Ac₂Cs₂S₆U (C2/m, monoclinic) by ML-r2SCAN+rVV10 -> me* 11.9 m0
(100) Ce₄O₁₀W surface (I4/m, tetragonal) by ML-r2SCAN+U -> surface energy γ 1.09 J/m^2